These calculated values have been blurred a little, so none is exact

## α-Al2O3, C_Al substitution next to a missing Al atom
approximate HSE06 results
remark: the host may rearrange around v_Al(+1); v_Al can rearrange into a lower defect
energy lowering upon pairing, C_Al(+1) + v_Al(+1) → C_Al–v_Al(+2): 1.07 eV

## diamond cubic Si (Fd-3m), 1NN complex of the B-on-Si substitution with the In_Si substitutional defect
approximate HSE06 results
binding energy of the pair in charge state 0: 0.48 eV

## HfO2 (Pca21), single La atom replacing Hf as a nearest neighbour of Sc occupying one Hf site
approximate HSE06 results
remark: the host may rearrange around La_Hf–Sc_Hf(+1); the host may rearrange around La_Hf(+1)
binding energy (attraction positive) for La_Hf(+1) + Sc_Hf(0) → La_Hf–Sc_Hf(+1): 0.82 eV

## B4 ZnO, Zn vacancy beside Ga on the Zn site
approximate HSE06 results
binding energy, neutral complex from neutral partners: 2.14 eV

## zinc-blende GaAs (F-43m), carbon in place of one arsenic atom beside a beryllium atom occupying a gallium site
approximate HSE06 results
binding energy, neutral complex from neutral partners: -1.04 eV

## HfSiO4 (I41/amd), N substituting for O next to Y replacing a Hf atom
approximate HSE06 results
binding energy when E_F lies at mid-gap: -0.86 eV

## 4H-SiC (P63mc), O on C's site next to Sc on Si's site
approximate HSE06 results
neutral binding energy: 3.68 eV

## HfZrO4 (Pc), F atom occupying an O site next to a H atom at an interstitial site, an ordered alloy
approximate HSE06 results
binding energy (attraction positive) for F_O(+1) + H_i(-1) → F_O–H_i(0): -0.4 eV

## zinc-blende InP (F-43m), C on P's site next to a vacancy of In
approximate HSE06 results
remark: C_P–v_In(+1) can rearrange into a lower defect; C_P–v_In can rearrange into a lower defect; v_In(0) can rearrange into a lower defect; the host may rearrange around v_In(0); v_In can rearrange into a lower defect
binding energy (positive if they attract) (C_P(-1) + v_In(0) + 2 h⁺ → C_P–v_In(+1)): 2.04 eV

## bixbyite Y2O3, complex of one Si atom in place of a host Y atom and Si substituting for Y at nearest-neighbour separation
approximate HSE06 results
remark: the host may rearrange around Si_Y–Si_Y(0)
energy lowering upon pairing, Si_Y(-1) + Si_Y(+1) → Si_Y–Si_Y(0): 1.05 eV

## wurtzite AlN, silicon substituting for aluminum paired with a Zn_Al substitution
approximate HSE06 results
binding energy (positive if they attract) (between neutral defects): 5.2 eV

## wurtzite BeO, F-on-O substitution and a vacancy on the O sublattice on neighbouring sites
approximate HSE06 results
binding energy for F_O(+1) + v_O(+2) → F_O–v_O(+3): -1.05 eV

## β-Ga2O3, Li on Ga's site next to interstitial H
approximate HSE06 results
reaction energy gain for Li_Ga(0) + H_i(+1) → Li_Ga–H_i(+1): 1.03 eV

## germanium, complex of a single Ga atom replacing Ge and an extra O atom between lattice sites at nearest-neighbour separation
approximate HSE06 results
binding energy with pair and constituents neutral: 0.16 eV

## zinc-blende SiGe (F-43m), 1NN complex of one F atom in an interstitial position with a vacancy on the Ge sublattice, an ordered alloy
approximate HSE06 results
remark: v_Ge–F_i(0) can rearrange into a lower defect; v_Ge–F_i can rearrange into a lower defect; v_Ge(0) can rearrange into a lower defect; F_i can rearrange into a lower defect
binding energy with pair and constituents neutral: 2.71 eV

## α-quartz SiO2 (P3221), N on O's site next to interstitial F
approximate HSE06 results
remark: N_O–F_i can rearrange into a lower defect; F_i(+1) can rearrange into a lower defect; F_i can rearrange into a lower defect
binding energy (Fermi level at the valence band's top): 2.17 eV

## monoclinic ZrO2 (P21/c), nearest-neighbor pair of a vacant Zr site and a V_O vacancy
approximate HSE06 results
remark: the host may rearrange around v_O–v_Zr(0); the host may rearrange around v_Zr(-2); v_Zr can rearrange into a lower defect
binding energy associated with v_O(+2) + v_Zr(-2) → v_O–v_Zr(0): 2.28 eV

## MgO (Fm-3m), first-neighbour pair formed by Na at a site normally held by Mg and substitutional Li on the Mg site
approximate HSE06 results
binding energy (positive if they attract) (Li_Mg(-1) + Na_Mg(-1) → Li_Mg–Na_Mg(-2)): -0.67 eV

## 2H-MoS2 (P63/mmc), complex of phosphorus in place of one sulfur atom and substitutional phosphorus on the sulfur sublattice
approximate HSE06 results
remark: P_S–P_S(-2) has its parts in two layers
fixed-charge binding energy for P_S(-1) + P_S(-1) → P_S–P_S(-2): -0.3 eV

## h-BN, Si occupying one B site with a single O atom replacing N as its nearest neighbour
approximate HSE06 results
binding energy (positive if they attract) (O_N(+1) + Si_B(-1) → O_N–Si_B(0)): 2.45 eV

## rhombohedral LaAlO3 (R-3c), Sr_La-Sr_La pair
approximate HSE06 results
binding energy with pair and constituents neutral: 0.27 eV

## zinc-blende CdTe, In_Cd-H_i complex
approximate HSE06 results
pair binding energy at total charge 0: 1.04 eV

## 2H-WSe2 (P63/mmc), nearest-neighbor pair of the Se vacancy and Cl replacing a Se atom
approximate HSE06 results
charge-neutral pair binding energy: 1.13 eV

## wurtzite GaN, nearest-neighbor pair of lithium at a gallium site and a Ca_Ga substitution
approximate HSE06 results
association energy for Ca_Ga(-1) + Li_Ga(-2) → Ca_Ga–Li_Ga(-3): -1.1 eV

## hexagonal La2O3, Al on La's site next to Ge on La's site
approximate HSE06 results
binding energy (positive if they attract) (Al_La(0) + Ge_La(-3) → Al_La–Ge_La(-3)): 0.88 eV

## anatase TiO2, Nb on the Ti site next to a V_Ti vacancy
approximate HSE06 results
complex binding energy, Nb_Ti(+1) + v_Ti(-4) → Nb_Ti–v_Ti(-3): 0.88 eV

## bixbyite In2O3, nearest-neighbor pair of N in place of one O atom and Ga in place of one In atom
approximate HSE06 results
binding energy for Ga_In(0) + N_O(+3) → Ga_In–N_O(+3): 1.14 eV